Surrogate-model predictions

Pnnm FeP2(101) on Fm-3m SrO(100) by surrogate r2SCAN+rVV10 → work per unit area to separate the interface into two free surfaces 0.9 J m⁻²
film of orthorhombic Ag2BaSnS4(010) on trigonal CaSb2O6(10-11) by surrogate r2SCAN+rVV10 → work per unit area to separate the interface into two free surfaces 0.6 J m⁻²
film of cubic TiRu(100) on cubic ScAl3(100) by surrogate r2SCAN+rVV10 → work per unit area to separate the interface into two free surfaces 5 J m⁻²
film of α-Ti3AlC2(0001) on face-centered cubic Ag(100) by surrogate r2SCAN+rVV10 → work per unit area to separate the interface into two free surfaces 3.2 J m⁻²